Within ML-r2SCAN with HSE06 band edges, RhSn2 on GaN(10-10) (remark: this method failed a lab check) is found to have an Ec − EF at the interface of 1.25 eV.
Within ML-r2SCAN with HSE06 band edges, W5Si3 on Si(001), with segregated Ge (remark: this method failed a lab check) is found to have an Ec − EF at the interface of 0.59 eV.
the TiCr2/H-terminated diamond(110) metal-semiconductor junction was studied in ML-r2SCAN with HSE06 band edges (remark: this method failed a lab check), where its Ec − EF at the interface equals 4.61 eV.
WIr on H-terminated diamond(111) was studied in ML-r2SCAN with HSE06 band edges (remark: this method failed a lab check), where its Ec − EF at the interface equals 4.67 eV.
Within ML-r2SCAN with HSE06 band edges, the Er5Si3/ZnO(0001) metal-semiconductor junction (remark: this method failed a lab check; 4f levels left out) is found to have an Ec − EF at the interface of -0.43 eV.
Within ML-r2SCAN with HSE06 band edges, the Ta3Sn/ZnS(110) metal-semiconductor junction (remark: this method failed a lab check) is found to have an Ec − EF at the interface of 1.44 eV.
YIn3 on InGaAs2(110) was studied in ML-r2SCAN with HSE06 band edges (remark: this method failed a lab check), where its Ec − EF at the interface equals -0.19 eV.
Within ML-r2SCAN with HSE06 band edges, ScSn2 on GaN(0001) (remark: this method failed a lab check) is found to have an Ec − EF at the interface of 0.88 eV.
the HfC/Si(110) metal-semiconductor junction, with N segregation was studied in ML-r2SCAN with HSE06 band edges (remark: this method failed a lab check), where its Ec − EF at the interface equals 0.42 eV.
V3Sb on O-terminated diamond(001) was studied in ML-r2SCAN with HSE06 band edges (remark: this method failed a lab check), where its Ec − EF at the interface equals 2.82 eV.
the VPt2/ZnO(0001) metal-semiconductor junction was studied in ML-r2SCAN with HSE06 band edges (remark: this method failed a lab check), where its Ec − EF at the interface equals -0.62 eV.
Within ML-r2SCAN with HSE06 band edges, the PtGe2/α-Ga2O3(0001) metal-semiconductor junction (remark: this method failed a lab check) is found to have an Ec − EF at the interface of 1.38 eV.
Rh3Se8 on GaN(0001) was studied in ML-r2SCAN with HSE06 band edges (remark: this method failed a lab check), where its Ec − EF at the interface equals 0.27 eV.
Within ML-r2SCAN with HSE06 band edges, Au2Ga on GaAs(001) (remark: this method failed a lab check) is found to have an Ec − EF at the interface of 0.83 eV.
the AuCu/diamond(110) metal-semiconductor junction was studied in ML-r2SCAN with HSE06 band edges (remark: this method failed a lab check), where its Ec − EF at the interface equals 3.93 eV.
the PdTe2/AlSb(001) metal-semiconductor junction was studied in ML-r2SCAN with HSE06 band edges (remark: this method failed a lab check), where its Ec − EF at the interface equals 1.05 eV.
Within ML-r2SCAN with HSE06 band edges, the ZrPt3/AlN(10-10) metal-semiconductor junction (remark: this method failed a lab check) is found to have an Ec − EF at the interface of 2.98 eV.
W5Si3 on 4H-SiC(000-1) was studied in ML-r2SCAN with HSE06 band edges (remark: this method failed a lab check), where its Ec − EF at the interface equals 1.45 eV.
Within ML-r2SCAN with HSE06 band edges, the Ni2In3/α-Ga2O3(0001) metal-semiconductor junction (remark: this method failed a lab check) is found to have an Ec − EF at the interface of 1.42 eV.
Within ML-r2SCAN with HSE06 band edges, TaNi2 on AlGaSb2(110) (remark: this method failed a lab check) is found to have an Ec − EF at the interface of 0.39 eV.
the LaSi/c-BN(001) metal-semiconductor junction was studied in ML-r2SCAN with HSE06 band edges (remark: this method failed a lab check), where its Ec − EF at the interface equals 3.35 eV.
Within ML-r2SCAN with HSE06 band edges, NiP on diamond(110) (remark: this method failed a lab check) is found to have an Ec − EF at the interface of 4.22 eV.
Within ML-r2SCAN with HSE06 band edges, the Y2In/β-Ga2O3(-201) metal-semiconductor junction (remark: this method failed a lab check) is found to have an Ec − EF at the interface of -0.23 eV.
Within ML-r2SCAN with HSE06 band edges, the PtPb4/Si(110) metal-semiconductor junction (remark: this method failed a lab check) is found to have an Ec − EF at the interface of 0.67 eV.